Neural-network predictions for possibly hypothetical materials:

We ran ML-HSE06 + SOC on the junction between In₀.₁₈₇₅Ga₀.₈₁₂₅As₀.₇₅P₀.₂₅ and In₀.₀₆₂₅Al₀.₄₃₇₅Ga₀.₅As₀.₅P₀.₅, strained to GaAs (001) (remark: this method failed a lab check) and found that its barrier height for holes going from In₀.₁₈₇₅Ga₀.₈₁₂₅As₀.₇₅P₀.₂₅ to In₀.₀₆₂₅Al₀.₄₃₇₅Ga₀.₅As₀.₅P₀.₅ is 0.36 eV.